Calculated results with some random noise added

With approximate DFT-HSE06, we obtain for a pair made of a Ga dopant on a Zr site and a Ca dopant on a Zr site in monoclinic zirconia (remark: the host may rearrange around Ca_Zr–Ga_Zr(0); the host may rearrange around Ca_Zr(0)) a binding energy (positive if they attract) (Ca_Zr(0) + Ga_Zr(0) → Ca_Zr–Ga_Zr(0)) of 1.35 eV. With approximate DFT-HSE06, we obtain for a pair made of an O vacancy and an Ag dopant on a Zn site in zinc oxide (ZnO) a binding energy (positive if they attract) (Ag_Zn(-1) + v_O(0) → Ag_Zn–v_O(-1)) of 1.7 eV. With approximate DFT-HSE06, we obtain for a pair made of a substitutional S impurity and a substitutional Al impurity in germanium (Ge) a transition level above valence band (+1/0) of 0.65 eV. With approximate DFT-HSE06, we obtain for a pair made of an O dopant on an As site and an O dopant on an As site in gallium arsenide (GaAs) a binding energy (positive if they attract) (O_As(+1) + O_As(+1) → O_As–O_As(+2)) of 0.15 eV. With approximate DFT-HSE06, we obtain for a pair made of a N vacancy and a B dopant on a Si site in sinoite (disilicon dinitride oxide) (remark: B_Si–v_N(+2) can rearrange into a lower defect; B_Si–v_N can rearrange into a lower defect) a transition level above valence band (+2/0) of 0.66 eV. With approximate DFT-HSE06, we obtain for a pair made of the F interstitial and a P dopant on a Si site in zincblende SiGe (ordered alloy phase) (remark: P_Si(+1) can rearrange into a lower defect; F_i can rearrange into a lower defect) a binding energy (positive if they attract) (between neutral defects) of 1.93 eV. With approximate DFT-HSE06, we obtain for a pair made of a substitutional Se impurity and a substitutional Sb impurity in silicon (Si) a binding energy (positive if they attract) (between neutral defects) of 0.48 eV. With approximate DFT-HSE06, we obtain for a pair made of a Ti dopant on a Si site and a Sc dopant on a Si site in 4H-silicon carbide a binding energy (positive if they attract) (Sc_Si(0) + Ti_Si(0) → Sc_Si–Ti_Si(0)) of 0.01 eV. Calculations on interstitial Fe diffusion in bixbyite indium oxide (space group Ia$\bar{3}$) (3+ charge state, unpaired electrons: 5) with approximate DFT-r2SCAN yield a migration barrier (in all three dimensions) of 0.71 eV. Calculations on a pair made of a Ga vacancy and an In dopant on a Ga site in gallium nitride (GaN) with approximate DFT-HSE06 (remark: In_Ga–v_Ga(+1) can rearrange into a lower defect; In_Ga–v_Ga can rearrange into a lower defect) yield a binding energy (positive if they attract) (In_Ga(0) + v_Ga(+1) → In_Ga–v_Ga(+1)) of 0.3 eV. With approximate DFT-HSE06, we obtain for vacancy-assisted diffusion of substitutional Sn on Ga sites in gallium phosphide (GaP) (2- charge state) a migration barrier (in all three dimensions) of 2.61 eV. Calculations on a pair made of an O vacancy and a P dopant on a Si site in zircon-type hafnium silicate with approximate DFT-HSE06 yield a transition level above valence band (+1/-1) of 5.92 eV.